Estimates, from a fitted model

Columns: ML-estimated bulk modulus K [GPa]; ML-estimated Debye temperature θ_D [K]; ML-estimated elastic modulus E [gigapascals]
B29As2 [Cm, No. 8]: 170, 1100, 402
ZrAs3: 100, 350, 145
Ge3P4: 52, 370, 90
Ta7B3: 270, 440, 433
Ag3Ga7Mg4Se16: 50, 230, 52
V3.81Ge0.19: 170, 430, 136
HfAs2O7: 75, 400, 113
Sb0.56Ge0.24Co6.32Pt0.88: 180, 350, 187
Ce0.9O1.925Sm0.1: 200, 450, 213
Cr2SiSb2: 60, 260, 87
Ni2FeH6: 130, 580, 162
K2TaBr6: 13, 120, 14.0
Al2Be3Ge6O18: 150, 600, 172
LaTeBr: 44, 200, 57
CrBr: 25, 180, 33.0
Li2AsRh: 80, 320, 90